CuZn(110)/NaTaO₃(120) interface by ML-r²SCAN+rVV10 (remark: this method failed a lab check) -> work of separation 0.60 J/m²
Sr(111)/Mo₂N(001) interface by ML-r²SCAN+rVV10 (remark: this method failed a lab check) -> work of separation 1.80 J/m²